Learned estimates of DFT results for materials that may not exist (not simulated directly).

ML-HSE06+SOC run on Cd0.9375Mg0.0625S/GaAs0.75Sb0.25 grown on In0.125Ga0.875As(110) (remark: this method failed a lab check) finished: hole barrier from the first layer into the second = -1.74 eV
ML-HSE06+SOC run on Ga0.0625Al0.9375As0.5625P0.4375/Al0.9375Ga0.0625As grown on GaAs0.5P0.5(001) (remark: this method failed a lab check) finished: hole barrier from the first layer into the second = -0.28 eV
ML-HSE06+SOC run on In0.25Ga0.75As0.125P0.875/AlP0.9375Sb0.0625 grown on GaP(001) (remark: this method failed a lab check) finished: hole barrier from the first layer into the second = 0.40 eV
ML-HSE06+SOC run on Hg0.4375Cd0.5625S/In0.125Al0.1875Ga0.6875As0.5625Sb0.4375 on GaSb(001) (remark: this method failed a lab check) finished: hole barrier from the first layer into the second = -1.11 eV
ML-HSE06+SOC run on Si0.125Ge0.875/Si0.5Ge0.5 grown on Si0.0625Ge0.9375(001) (remark: this method failed a lab check) finished: hole barrier from the first layer into the second = 0.22 eV
ML-HSE06+SOC run on Si0.5625Ge0.4375/Si0.5Ge0.5 grown on GaSb(001) (remark: this method failed a lab check) finished: hole barrier from the first layer into the second = -0.02 eV
ML-HSE06+SOC run on In0.5Ga0.5Sb/In0.1875Ga0.8125As grown on GaSb(110) (remark: this method failed a lab check) finished: hole barrier from the first layer into the second = 0.55 eV
ML-HSE06+SOC run on GaAs0.5Sb0.5/GaAs0.125Sb0.875 grown on InAs(001) (remark: this method failed a lab check) finished: hole barrier from the first layer into the second = -0.07 eV
ML-HSE06+SOC run on Al0.75Ga0.25N/Mg0.1875Zn0.8125O grown on Al0.25Ga0.75N(0001) (remark: this method failed a lab check) finished: hole barrier from the first layer into the second = -0.42 eV
ML-HSE06+SOC run on In0.1875Al0.8125Sb/Al0.5Ga0.5As grown on GaSb(001) (remark: this method failed a lab check) finished: hole barrier from the first layer into the second = 0.26 eV
ML-HSE06+SOC run on AlAs0.9375Sb0.0625/In0.75Al0.25P grown on InP(001) (remark: this method failed a lab check) finished: hole barrier from the first layer into the second = 0.22 eV
ML-HSE06+SOC run on In0.9375Al0.0625As0.5625P0.4375/In0.25Ga0.75As0.5Sb0.5 grown on MgSe0.1875Te0.8125(110) (remark: this method failed a lab check) finished: hole barrier from the first layer into the second = -0.48 eV
ML-HSE06+SOC run on GaAs0.5625Sb0.4375/InAs on In0.0625Al0.9375Sb(001) (remark: this method failed a lab check) finished: hole barrier from the first layer into the second = 0.45 eV
ML-HSE06+SOC run on Cd0.375Mg0.625Se0.0625Te0.9375/InP on CdTe(001) (remark: this method failed a lab check) finished: hole barrier from the first layer into the second = -0.52 eV
ML-HSE06+SOC run on In0.4375Ga0.5625As/GaAs grown on Al0.875Ga0.125As(001) (remark: this method failed a lab check) finished: hole barrier from the first layer into the second = 0.16 eV
ML-HSE06+SOC run on Al0.0625Ga0.9375As0.125Sb0.875/InAs grown on InAs(001) (remark: this method failed a lab check) finished: hole barrier from the first layer into the second = 0.52 eV
ML-HSE06+SOC run on InAs/In0.25Al0.75As0.1875Sb0.8125 grown on InAs0.375P0.625(001) (remark: this method failed a lab check) finished: hole barrier from the first layer into the second = -0.34 eV
ML-HSE06+SOC run on AlP/GaSb grown on InP(001) (remark: this method failed a lab check) finished: hole barrier from the first layer into the second = -1.46 eV
ML-HSE06+SOC run on Al0.625Ga0.375As0.4375P0.5625/AlAs0.125P0.875 grown on InP(110) (remark: this method failed a lab check) finished: hole barrier from the first layer into the second = 0.29 eV
ML-HSE06+SOC run on Si0.46875Ge0.53125/ZnS on Ge(110) (remark: this method failed a lab check) finished: hole barrier from the first layer into the second = 1.68 eV
ML-HSE06+SOC run on AlP0.9375Sb0.0625/GaAs0.125P0.875 on GaP(001) (remark: this method failed a lab check) finished: hole barrier from the first layer into the second = -0.27 eV
ML-HSE06+SOC run on In0.625Ga0.375As0.25P0.75/ZnS0.3125Se0.125Te0.5625 grown on GaSb(001) (remark: this method failed a lab check) finished: hole barrier from the first layer into the second = 0.16 eV
ML-HSE06+SOC run on InAs/In0.9375Al0.0625P grown on InAs(001) (remark: this method failed a lab check) finished: hole barrier from the first layer into the second = 0.25 eV
ML-HSE06+SOC run on Al0.1875Ga0.8125N/In0.1875Ga0.8125N on GaN(10−10) (remark: this method failed a lab check) finished: hole barrier from the first layer into the second = -0.31 eV
ML-HSE06+SOC run on In0.6875Al0.3125As/GaSb grown on InP(001) (remark: this method failed a lab check) finished: hole barrier from the first layer into the second = -0.97 eV
ML-HSE06+SOC run on Al0.3125Ga0.6875As0.0625P0.9375/Si0.6875Ge0.3125 grown on Ge(110) (remark: this method failed a lab check) finished: hole barrier from the first layer into the second = -0.58 eV
ML-HSE06+SOC run on Ge/In0.5Al0.5P grown on In0.375Al0.625As(001) (remark: this method failed a lab check) finished: hole barrier from the first layer into the second = 1.25 eV
ML-HSE06+SOC run on InP/In0.375Al0.625Sb grown on InP(001) (remark: this method failed a lab check) finished: hole barrier from the first layer into the second = -1.16 eV
ML-HSE06+SOC run on In0.5625Ga0.4375As0.125P0.875/Ge grown on AlAs(110) (remark: this method failed a lab check) finished: hole barrier from the first layer into the second = -0.89 eV
ML-HSE06+SOC run on In0.5Ga0.5As/In0.4375Ga0.5625As grown on GaAs(110) (remark: this method failed a lab check) finished: hole barrier from the first layer into the second = 0.02 eV
ML-HSE06+SOC run on CdTe/Hg0.25Zn0.25Cd0.5Te grown on GaSb(001) (remark: this method failed a lab check) finished: hole barrier from the first layer into the second = -0.10 eV
ML-HSE06+SOC run on Al0.0625Ga0.9375As0.5625Sb0.4375/In0.25Ga0.75As grown on In0.625Al0.375As(001) (remark: this method failed a lab check) finished: hole barrier from the first layer into the second = 0.21 eV